Estimated by a model fitted to DFT

When P4/nmm WO3(001) on P4/nmm SrTiN2(001) is calculated with ML-estimated r2SCAN+rVV10, the work of separation is 0.9 J/m².

When Fd-3m YRh2(110) on Cmcm TaB(010) is calculated with ML-estimated r2SCAN+rVV10, the work of separation is 4.9 J/m².

When a Hf3Si2 (110)/Mo3Te4 (01-12) junction is calculated with ML-estimated r2SCAN+rVV10, the work of separation is 2.3 J/m².

When Mg (0001) on a monoclinic tungsten trioxide-structured WO3 (010) substrate is calculated with ML-estimated r2SCAN+rVV10 (remark: this method failed a lab check: a work of adhesion's change between two substrates), the work of separation is 1.9 J/m².

We ran ML-estimated r2SCAN+rVV10 on a TiB (210)/Cs (100) junction and found that its work of separation is 0.9 J/m².

We ran ML-estimated r2SCAN+rVV10 on a Ta3Al2C (100)/NiSb2 (010) junction and found that its work of separation is 2.5 J/m².

When P63/mmc Zn(0001) on Pm-3m ScRh3(111) is calculated with ML-estimated r2SCAN+rVV10, the work of separation is 3 J/m².

We ran ML-estimated r2SCAN+rVV10 on P63/mmc Ru(0001) on P-3m1 PtSe2(0001) and found that its work of separation is 2 J/m².

When Sr(111) on LaAlO3(10−14) (rhombohedral perovskite structure) is calculated with ML-estimated r2SCAN+rVV10 (remark: this method failed a lab check: a work of adhesion's change between two substrates), the work of separation is 1 J/m².

We ran ML-estimated r2SCAN+rVV10 on a Cu3TaTe4 (100)/Ba2ZnN2 (001) junction and found that its work of separation is 1.1 J/m².

We ran ML-estimated r2SCAN+rVV10 on an Au (111)/SiTe2 (10-10) junction and found that its work of separation is 0.9 J/m².

When a Rh (110)/LaRh2 (100) junction is calculated with ML-estimated r2SCAN+rVV10, the work of separation is 4 J/m².

When a LiI (100)/ZnFe2O4 (100) junction is calculated with ML-estimated r2SCAN+rVV10, the work of separation is 1.1 J/m².

We ran ML-estimated r2SCAN+rVV10 on a TiSi (210)/Ag (111) junction and found that its work of separation is 2 J/m².

We ran ML-estimated r2SCAN+rVV10 on a Pt (110)/YRh2 (100) junction and found that its work of separation is 5 J/m².

We ran ML-estimated r2SCAN+rVV10 on a Ti2C (100)/Cu2ZnSiTe4 (001) junction (remark: this method failed a lab check: work of separation) and found that its work of separation is 1.7 J/m².